Machine-learning estimates, not calculations

Within ML-HSE06, Ba on Zr's site next to interstitial F in monoclinic ZrO2 is found to have a fixed-charge binding energy (q = -3) of 0.47 eV.
Within ML-predicted HSE06, the 1NN complex of the La-on-Ga substitution with Be at an interstitial site in zinc-blende GaSb is found to have a pair binding energy (La_Ga(0) + Be_i(+2) → La_Ga–Be_i(+2)) of 0.24 eV.
Within surrogate HSE06, a single Li interstitial and O at an interstitial site on neighbouring sites in alpha-quartz SiO2 is found to have a binding energy (Fermi level at mid-gap) of 2.14 eV.
Magnesium on the lanthanum site beside a germanium atom occupying an aluminum site in rhombohedral LaAlO3 was studied in ML-estimated HSE06, where its binding energy for Ge_Al(+1) + Mg_La(0) → Ge_Al–Mg_La(+1) equals 0.08 eV.